Estimates from a network trained on simulations:

Si$_{24}$N$_{37}$H$_{39}$ glass (ρ = 2.112 g/cm³) | ML-r2SCAN+rVV10 (remark: a learned potential made the glass) | energy of formation -0.70 eV per atom